Surrogate-model predictions

Ga2O3 [C2/m], Mn migration by the vacancy mechanism, β-phase, on Ga's site, paired with a vacancy of Ga, charge +1 by ML-estimated r²SCAN -> migration barrier 2.64 eV